Estimates from a network trained on simulations for known or invented materials:

crystalline Zr3Hf on amorphous ZrO2 was studied in ML-DFT (r2SCAN) (remark: a learned potential made the glass), where its unrelaxed work of adhesion equals 4.42 J/m^2.
In6Sn5 (010) (space group #15) was studied in ML-RPBE, where its surface energy σ equals 0.20 J/m^2.
Interstitial P in HgAs3P10 (space group P-3m1) was studied in ML-hybrid DFT (HSE06) (remark: further charges may be stable), where its (0/-) CTL above the VBM equals 0.56 eV.
Within ML-DFT (r2SCAN), Li2HfMnNi6 (space group #160) is found to have a predicted band gap of 0.00 eV.
Within ML-hybrid DFT (HSE06), Ba7Ca2Zn7SiO18 (space group Cc) is found to have a predicted band gap of 4.16 eV.
Ru (10-11) (P6_3/mmc) on CaGa2As2 (10-14) (R-3m) was studied in ML-r2SCAN+rVV10 with HSE06 band edges (remark: this method failed a lab check), where its Schottky barrier height for electrons equals 0.67 eV.
Within ML-r2SCAN+rVV10 with HSE06 band edges, LiZnP (110) (F-43m) deposited on InGaAs2 (100) (P-4m2) [zincblende (110)] is found to have a barrier height for holes going from LiZnP to InGaAs2 of -0.16 eV.
AgScS2 (011) (space group #62) was studied in ML-DFT (r2SCAN), where its ionization potential (IP) equals 5.95 eV.
Within ML-DFT (r2SCAN), Al5MgCu4 (space group #123) is found to have a predicted band gap of 0.00 eV.
PbSc3Te6 (07-72) (space group #148) was studied in ML-DFT (r2SCAN), where its E_vac − E_F equals 5.25 eV.
Within ML-DFT (r2SCAN), Ti3WS4 (space group #10) is found to have an intraband plasma frequency of 3.66 eV.
BeTe (110) contacted by WRh3 was studied in ML-DFT (r2SCAN), where its interface energy equals 1.10 J/m^2.
YC2 on AlSb(001) was studied in ML-r2SCAN with HSE06 band edges (remark: this method failed a lab check), where its Schottky barrier height for electrons equals 0.71 eV.
Fm-3m K2O(110) on R-3m RbTmS2(10-14) was studied in ML-r2SCAN+rVV10 with HSE06 band edges (remark: 4f levels left out), where its barrier height for holes going from K2O to RbTmS2 equals -0.23 eV.
Within ML-r2SCAN+U and HSE06, V2Mo2O11 (space group #114) is found to have a static dielectric constant of 39.8.
Within ML-r2SCAN+rVV10, the Td-WTe2–1L MoSe2 interface is found to have a rigid work of separation of 0.27 J/m^2.
Within ML-hybrid DFT (HSE06), F_O in Li4GeO4 (space group #63) (remark: further charges may be stable) is found to have a (+/0) CTL above the VBM of 4.37 eV.
Within ML-DFT (r2SCAN), B in Co at 750 K is found to have a ΔG_seg (bulk → GB) of -1.44 eV.
AlGaN2 (000-1) contacted by Tb was studied in ML-r2SCAN with HSE06 band edges (remark: this method failed a lab check; 4f levels left out), where its Schottky barrier height for electrons equals 1.63 eV.
ZrTi2Rh3 (space group #123) was studied in ML-DFT (r2SCAN), where its intraband plasma frequency equals 3.95 eV.
Within ML-r2SCAN+rVV10 with HSE06 band edges, Mo (110) (Im-3m) on KTaO3 (100) (Pm-3m) (remark: this method failed a lab check) is found to have a Schottky barrier height for electrons of -0.09 eV.
Within ML-r2SCAN with HSE06's shift, amorphous Hf78Ta16Al6 oxide (remark: a learned potential made the glass; this method failed a lab check) is found to have a predicted optical gap E_opt from Tauc extrapolation of 5.05 eV.
Within ML-DFT (r2SCAN), ordered K0.8Na1.2HgBr4 (space group #7) is found to have a heat of formation of -1.29 eV/atom.
NbO(AsO4) (space group P4/n) was studied in ML-DFT (r2SCAN), where its G-modulus equals 54 GPa.
Within ML-r2SCAN on a learned potential's paths, Lu diffusion via vacancies in LuCuGa2 (space group #63) (path: the easiest) is found to have a migration barrier E_m of 2.36 eV.
Within ML-r2SCAN+rVV10, the SrTiO3 (110) (Pm-3m)/YScO3 (100) (Pnma) interface, coincidence cell 2 (remark: this method failed a lab check) is found to have an ideal work of separation (W_sep) of 2.93 J/m^2.
Lu10Ga3Fe4Sb5Au15 (space group P3m1) was studied in ML-DFT (r2SCAN), where its G-modulus equals 36.1 GPa.
the ZrW2 (111) (Fd-3m)/FePt (001) (P4/mmm) interface was studied in ML-r2SCAN+rVV10 (remark: this method failed a lab check), where its ideal work of separation (W_sep) equals 5.99 J/m^2.
Sr2GaBr (space group #169) was studied in ML-r2SCAN+rVV10 (remark: without LO-TO splitting), where its highest phonon wavenumber at q = 0 (without LO–TO splitting) equals 186 1/cm.
Within ML-hybrid DFT (HSE06), RuInSb4C6O6F26 (space group P1) is found to have a predicted band gap of 2.65 eV.
melt-quenched amorphous SiO2-TiO2 (molar ratio 81:19) was studied in an ML model of a learned potential, where its density equals 2.34 g cm⁻³.
melt-quenched amorphous La0.7Si0.25Ta0.05O1.08N0.4 was studied in ML-DFT (r2SCAN) (remark: a learned potential made the glass), where its ΔE_form equals -2.85 eV/atom.